Learned estimates of DFT results for materials that may not exist:

| Compound | Symmetry | Case | Theory | Result |
|---|---|---|---|---|
| BaNb4SeS8 | Cm, No. 8 | - | ML-r2SCAN+rVV10 | Debye temperature (ΘD) 277 K |
| Zn19Si8Te4O43 | P1 | at 300 K | ML-r2SCAN | frequency below which phonons contribute 90% of κL 113 cm^-1 |
| SrAg6F8 | R-3, No. 148 | - | ML-r2SCAN | mean longitudinal optical phonon energy 29 meV |
| Zn5Pt4Ir | I4/mmm, No. 139 | - | ML-r2SCAN | volume per atom 14 Å³/atom |